Q: What does ML-DFT (r2SCAN) give for MnCo2AlN [I-42d]?
A: The current spin polarisation P is 18 %.

Q: What does ML-DFT (r2SCAN) give for Li3CrFe4Co4As7 [Pm]?
A: The current spin polarisation P is 26 %.

Task: estimate the ML-DFT (r2SCAN) result for Zr3NiRh2 [P4/mmm].
Answer: current spin polarisation P 1 %

Task: estimate the ML-DFT (r2SCAN) result for Cr2Ru5Si2Sb [P4/mbm].
Answer: current spin polarisation P 3 %

Task: estimate the ML-r2SCAN+rVV10 result for Ta3ScMoSe10 [R3m].
Answer: current spin polarisation P -2 %

Q: What does ML-DFT (r2SCAN) give for Mo2Ag8Pd [C2/m]?
A: The current spin polarisation P is 6 %.

Task: estimate the ML-DFT (r2SCAN) result for EuNb2Cr3CoNi5 [Cmcm].
Answer: current spin polarisation P -13 %

Q: What does ML-DFT (r2SCAN) give for Sm4NiRu4C7 [Cmcm] (remark: 4f moments left out)?
A: The current spin polarisation P is 5 %.